an ML model of a dielectric-dependent hybrid+SOC gives the β-Al0.5In0.25Ga1.25O3–β-(Al0.625Ga0.375)2O3 heterointerface grown on β-In0.25Ga1.75O3(−201) (remark: this method failed a lab check) a conduction band lineup (second layer measured from the first layer) of 0.7 eV.
ML-HSE06 with spin-orbit coupling where it matters, averaged at 300 K, over all directions gives Cu2BeSiTe4 (I-4) (carriers: holes) an average hole effective mass (HSE06) of 0.3 m_e.
an ML model of a dielectric-dependent hybrid+SOC predicts that the LaScO3–LaAlO3 heterointerface grown on K0.5Na0.5NbO3(001) (remark: this method failed a lab check) has a conduction band lineup (second layer measured from the first layer) of -0.8 eV.
ML-r²SCAN+rVV10 predicts that Cs2SeCl6 (Fm-3m) has an estimated band gap E_g of 2.7 eV.
ML-r2SCAN predicts that the (11-2) surface plane of K8NaAg7Bi8F40 (C2) has a specific surface energy of 0.3 J m⁻².
ML-r2SCAN gives crystalline W3Sc on amorphous ZrO2 with 4.5 O/nm² between them (remark: a learned potential made the glass; this method failed a lab check) a Φ_m,eff of 3.8 eV.
ML-r²SCAN+rVV10 with HSE06 band edges gives the cubic TaC(100)/monoclinic MgV2O6(001) interface (remark: this method failed a lab check) a Schottky barrier to the conduction band of 0.5 eV.
ML-r²SCAN with hybrid band edges predicts that Lu0.9Ga0.1O1.5 on GaN (remark: a learned potential made the glass; this method failed a lab check) has a conduction band lineup (insulator measured from the semiconductor) of 1.2 eV.
ML-HSE06 gives substitutional vanadium on the Ir site in BiGaIr2S6 (P2_1/m) (remark: further charges may be stable) a transition level ε(0/-) measured from the VBM of 0.8 eV.
ML-r²SCAN+rVV10 gives the (110) surface plane of K2SiF6 (potassium silicofluoride) (C2/m) (from the bulk band edges) an ionization energy of 8.4 eV.
ML-r²SCAN+U predicts that Mg2MnNbO6 (P1) has an average electron effective mass of 2.4 m_e.
ML-r²SCAN+U gives Sr3NiScO6 (C2/c) a hole effective mass m_p* of 4 m_e.